Within ML-DFT (r2SCAN), Dy8Co2Bi5Te4 [I-4] is found to have a longitudinal sound velocity of 3.41 km s⁻¹.

WZr$_{2}$TiCo [P4/mmm] was studied in ML-DFT (r2SCAN), where its longitudinal sound velocity equals 4.88 km s⁻¹.

Within ML-r²SCAN+rVV10, PtSb$_{2}$S$_{4}$ [P-3m1] is found to have a longitudinal sound velocity of 3.32 km s⁻¹.

Ni3Pb2Te2 [C2/m] was studied in ML-DFT (r2SCAN), where its longitudinal sound velocity equals 3.03 km s⁻¹.

Within ML-DFT (r2SCAN), Li$_{4}$La$_{3}$Au$_{4}$ [Immm] is found to have a longitudinal sound velocity of 2.98 km s⁻¹.

CaSn(AsO$_{4}$)$_{2}$ [C2/c] was studied in ML-DFT (r2SCAN), where its longitudinal sound velocity equals 5.35 km s⁻¹.

Within ML-DFT (r2SCAN), Sr$_{3}$MgAl [Cmcm] is found to have a longitudinal sound velocity of 3.80 km s⁻¹.

SrLa$_{2}$Al$_{3}$Ni$_{11}$ [C2/m] was studied in ML-DFT (r2SCAN), where its longitudinal sound velocity equals 5.08 km s⁻¹.

PdCrTiO$_{6}$ [P4$_{2}$nm] was studied in ML-r²SCAN+U, where its longitudinal sound velocity equals 8.10 km s⁻¹.

Within ML-DFT (r2SCAN), Tb$_{3}$SnAs$_{3}$Au$_{6}$ [Pnma] is found to have a longitudinal sound velocity of 3.47 km s⁻¹.

C$_{16}$H$_{14}$FeN$_{6}$O$_{4}$ [P-1] was studied in ML-r²SCAN+rVV10, where its longitudinal sound velocity equals 4.34 km s⁻¹.

Within ML-DFT (r2SCAN), ScMn2Ir9 [I-4m2] is found to have a longitudinal sound velocity of 5.05 km s⁻¹.

Within ML-r²SCAN+rVV10, HfV$_{2}$Se$_{6}$ [C2/m] is found to have a longitudinal sound velocity of 3.14 km s⁻¹.

Zr$_{2}$Sc$_{2}$In$_{8}$FeIr$_{2}$ [P4/mmm] was studied in ML-DFT (r2SCAN), where its longitudinal sound velocity equals 4.30 km s⁻¹.

Ca$_{3}$Zr$_{4}$Ti$_{2}$Cl$_{6}$O$_{36}$ [Pmn2$_{1}$] was studied in ML-r²SCAN+rVV10, where its longitudinal sound velocity equals 5.23 km s⁻¹.

Within ML-DFT (r2SCAN), Rh4Si3As [Pm] is found to have a longitudinal sound velocity of 6.31 km s⁻¹.